# ML estimates for real and hypothetical materials

| formula | theory | contact potential [eV] |
|---|---|---|
| CoSi₂(110)/Ru₂B₃(101̄2) stack | ML-r²SCAN+rVV10 | -0.1 |
| Pnma Cr3C2(001) on P4/mmm PdHg(110) | ML-r²SCAN+rVV10 | 0.3 |
| IrO₂(100)/TaIr₃(110) stack, fit 3 | ML-r²SCAN+rVV10 | 1.8 |
| Cu₂GeTe₃(121)/MnPt(110) stack | ML-r²SCAN+rVV10 | 0.1 |